Learned estimates of DFT results for real and hypothetical materials (not simulated directly).

- amorphous hafnium silicon titanium oxide (Hf0.39Si0.31Ti0.3O2): ML-r2SCAN meta-GGA (remark: a learned potential made the glass) static dielectric constant 14